Estimated by a model fitted to DFT

surrogate r2SCAN+rVV10 gives cubic CdSe(100) with a ZnCl$_2$(010) overlayer an ideal work of separation of 0.78 J/m².
surrogate r2SCAN+rVV10 gives CaCrO$_4$(110) with an AlInN$_2$(010) [wurtzite (10-10)] overlayer an ideal work of separation of 0.92 J/m².
surrogate r2SCAN+rVV10 gives KZnF$_3$(110) with a CuCrO$_2$(01$\bar{1}$2) overlayer an ideal work of separation of 0.84 J/m².
surrogate r2SCAN+rVV10 predicts that BeSe(100) with a Na$_2$HgO$_2$(001) overlayer has an ideal work of separation of 1.1 J/m².
surrogate r2SCAN+rVV10 gives CaO(100) with a BaBiO$_3$(010) overlayer an ideal work of separation of 0.91 J/m².
surrogate r2SCAN+rVV10 predicts that Mo$_3$Ge(100) with a Ti$_5$Se$_4$(110) overlayer has an ideal work of separation of 1.97 J/m².
surrogate r2SCAN+rVV10 gives Fm-3m CoSi2(110) on Fd-3m TiW(111) [bcc (111)] an ideal work of separation of 4.57 J/m².
surrogate r2SCAN+rVV10 predicts that tetragonal ZrO$_2$(100) with an YIr$_2$(110) overlayer (remark: this method failed a lab check: work of separation) has an ideal work of separation of 2.08 J/m².
surrogate r2SCAN+rVV10 gives KLaO$_2$(10$\bar{1}$4) with an Au(100) overlayer (remark: this method failed a lab check: work of separation) an ideal work of separation of 0.82 J/m².
surrogate r2SCAN+rVV10 gives Im-3m Na(100) on Pm-3m Ni3Ge(111) an ideal work of separation of 1.42 J/m².
surrogate r2SCAN+rVV10 gives Co$_2$AlSi$_2$(11$\bar{2}$0) with a PdCoO$_2$(0001) overlayer an ideal work of separation of 4.83 J/m².
surrogate r2SCAN+rVV10 predicts that P63/m Ti3Se4(10-10) on Pna21 CdP2(100) (remark: this method failed a lab check: work of separation) has an ideal work of separation of 0.91 J/m².
surrogate r2SCAN+rVV10 gives NaHoS$_2$(10$\bar{1}$4) with a Zr$_3$Te(100) overlayer (remark: this method failed a lab check: work of separation) an ideal work of separation of 1.25 J/m².
surrogate r2SCAN+rVV10 predicts that Im-3m Cr(100) on Im-3m Na(110) has an ideal work of separation of 1.04 J/m².
surrogate r2SCAN+rVV10 predicts that Cu$_2$O(110) with a BaNbO$_3$(110) overlayer (remark: this method failed a lab check: work of separation) has an ideal work of separation of 1.4 J/m².
surrogate r2SCAN+rVV10 predicts that PrCd(100) with a Ra(100) overlayer has an ideal work of separation of 1.15 J/m².
surrogate r2SCAN+rVV10 predicts that LaCrO₃(100) on CuBS₂(101) has an ideal work of separation of 1.15 J/m².
surrogate r2SCAN+rVV10 predicts that SrF$_2$(110) with a LaMg(110) overlayer (remark: this method failed a lab check: work of separation) has an ideal work of separation of 0.95 J/m².
surrogate r2SCAN+rVV10 predicts that Be(0001) with a monoclinic MoO$_2$(010) overlayer has an ideal work of separation of 3.15 J/m².
surrogate r2SCAN+rVV10 predicts that Mg$_2$GeO$_4$(110) with a Bi$_2$Al$_4$O$_9$(100) overlayer has an ideal work of separation of 1.57 J/m².
surrogate r2SCAN+rVV10 gives Ca(111) on Nb2C(01−11) (anti-CdI2 structure) (remark: this method has passed no lab check, and failed one on pairs that react) an ideal work of separation of 2.07 J/m².
surrogate r2SCAN+rVV10 gives P63/mmc Ru(0001) on R-3m NaYS2(0001) (remark: this method failed a lab check: work of separation) an ideal work of separation of 0.54 J/m².
surrogate r2SCAN+rVV10 predicts that I41/amd Sn(110) on P42/nmc Nb4O5(201) has an ideal work of separation of 1.24 J/m².
surrogate r2SCAN+rVV10 predicts that Pm-3m TiRu(111) on Fm-3m NiSi2(111) has an ideal work of separation of 4.35 J/m².
surrogate r2SCAN+rVV10 gives Hf$_2$N$_2$S(01$\bar{1}$1) with a KrF$_2$(112) overlayer an ideal work of separation of 1.38 J/m².
surrogate r2SCAN+rVV10 gives CaI$_2$(0001) with a Ti$_2$C(111) overlayer (remark: this method failed a lab check: work of separation) an ideal work of separation of 0.39 J/m².
surrogate r2SCAN+rVV10 gives Pb$_2$O$_3$(10$\bar{1}$) with a Re(10$\bar{1}$0) overlayer (remark: this method failed a lab check: work of separation) an ideal work of separation of 3.54 J/m².
surrogate r2SCAN+rVV10 gives LaInO$_3$(001) with a HfTe$_3$(001) overlayer (remark: this method failed a lab check: work of separation) an ideal work of separation of 0.58 J/m².
surrogate r2SCAN+rVV10 predicts that BaBr$_2$(100) with a Pd(110) overlayer (remark: this method failed a lab check: work of separation) has an ideal work of separation of 0.8 J/m².
surrogate r2SCAN+rVV10 gives Fm-3m Al(110) on Cmcm NbB(010) an ideal work of separation of 3.76 J/m².
surrogate r2SCAN+rVV10 predicts that P6/mmm HfB2(11-20) on P63/mmc Be(10-10) has an ideal work of separation of 4.21 J/m².
surrogate r2SCAN+rVV10 predicts that LaMg(110) with a tetragonal MoO$_2$(100) overlayer has an ideal work of separation of 2.73 J/m².